Estimated by a model fitted to DFT

According to ML-HSE06, the Si monovacancy as a nearest neighbour of a single Cu atom replacing Si in zircon-type HfSiO4 (remark: shallow levels aren't counted) has a -2/-3 transition level relative to the CBM (downward) of 4.28 eV.
At the ML-predicted HSE06 level, Te on N's site next to Ti on Al's site in wurtzite AlN (remark: shallow levels aren't counted) shows a CBM-referenced depth of ε(0/-1) of 0.09 eV.
According to ML-estimated HSE06, a nearest-neighbor pair of a Sc_In substitution and a P atom occupying an O site in InGaZnO4 (P2/m) (an ordered alloy) (remark: shallow levels aren't counted) has an energy of the +1/0 transition below the conduction band bottom of 0.92 eV.
According to ML-estimated HSE06, Ag replacing a Ga atom paired with a Mo atom occupying a Ga site in zinc-blende GaAs (F-43m) (remark: shallow levels aren't counted) has a transition level below conduction band (-1/-2) of 0.09 eV.
At the ML-HSE06 level, a complex of Pd in place of one Si atom and a Na_i interstitial in 4H-SiC (remark: shallow levels aren't counted) shows a E_C − ε(+1/0) of 2.48 eV.
At the estimated HSE06 level, a Hf_Si substitution beside copper in place of one silicon atom in alpha-quartz SiO2 (P3221) (remark: shallow levels aren't counted) shows a transition level below conduction band (-2/-3) of 2.74 eV.
At the ML-predicted HSE06 level, bromine replacing an oxygen atom paired with interstitial carbon in bixbyite Sc2O3 (remark: shallow levels aren't counted) shows a transition level below conduction band (+1/-1) of 2.05 eV.
According to surrogate HSE06, the V_Ge-Be_i complex in diamond-cubic Ge (remark: shallow levels aren't counted) has a distance of the -1/-2 level below the conduction band of 0.43 eV.